Estimated by a model fitted to DFT

At the ML-HSE06 level, S on P's site next to interstitial Cu in cubic InP (space group F-43m) shows an energy released by the reaction S_P(+1) + Cu_i(+1) → S_P–Cu_i(+2) of -0.37 eV.
According to ML-estimated HSE06, a Ni_i interstitial beside substitutional Si on the O sublattice in monoclinic Ga2O3 has a pair binding energy at total charge +6 of -1.9 eV.
According to surrogate HSE06, the nearest-neighbour configuration of N at an interstitial site and Al on the Si sublattice in alpha-quartz SiO2 (space group P3221) has a fixed-charge binding energy (q = 0) of 1.78 eV.
According to ML-HSE06, a single Na atom replacing Hf directly beside an extra Cu atom between lattice sites in m-HfO2 has an association energy for Na_Hf(-2) + Cu_i(+2) → Na_Hf–Cu_i(0) of 2.37 eV.